Values estimated by a neural network (not simulated directly)

ZrTa2Si (space group Cmcm) / ML-DFT-r2SCAN / plasma energy 3.50 eV
cubic NbN(100)/MnPS3(001) interface / ML-r2SCAN+rVV10 with HSE06 band edges (remark: this method failed a lab check) / Φ_Bn 0.63 eV